* Ir2Ta (Immm, no. 71), (0 1 1) slab: ML-DFT (r2SCAN) work function 4.90 eV
* Al8YSr3 (R3m, no. 160), (0001) slab: ML-DFT (r2SCAN) work function 2.51 eV
* Nb2Si (I4/mcm), (103) surface: ML-DFT (LDA) work function 4.29 eV
* InY4C2S (P-6m2, no. 187), (11-23) slab: ML-vdW-DF3-opt2 work function 3.09 eV